# Neural-network predictions for real and hypothetical materials

With ML-r2SCAN+rVV10 with HSE06 band edges, we obtain for RbCl (100) (Fm3̄m)/TeO₂ (100) (P4₁2₁2) a valence band offset (RbCl relative to TeO₂) of -0.54 eV. With ML-r2SCAN with HSE06 band edges, we obtain for a VNi₂ contact on Cd₂SeTe (001) (remark: this method failed a lab check) a barrier height Φ_Bn of 0.09 eV. With ML-r2SCAN+rVV10 with HSE06 band edges, we obtain for monolayer GaS on MoSi2(110) (remark: this method failed a lab check) a barrier height Φ_Bn of 0.54 eV. With ML-r2SCAN+rVV10, we obtain for LiTl (110) (Pm3̄m) on a HfS₃ (001) (P2₁/m) substrate (remark: this method failed a lab check) a W_sep of 0.81 J/m². Calculations on the (20-21) surface of V3GaB8 [P-6m2] with ML-GGA-PBEsol yield a surface formation energy of 2.27 J/m². With ML-r2SCAN+rVV10, we obtain for Cmmm BiTi8O7(010) on R3m KNO3(11-20) (remark: this method failed a lab check) a W_sep of 1.73 J/m². Calculations on a (100) slab of K₃SbS₃ [P2₁3, no. 198] (from the bulk band edges) with ML-r2SCAN+rVV10 yield an ionization energy of 4.30 eV. With ML-r2SCAN on a learned potential's paths, we obtain for interstitial Ca diffusion in Ca₂ZnO₃ [Immm, no. 71] (ion charge: 2, path: the easiest) a migration barrier E_m of 0.52 eV.